Predictions of a model fitted to DFT.

CoAl(110)/WO$_3$(001)
functional: ML-r2SCAN+rVV10 with HSE06 band edges
electron barrier: 0.10 eV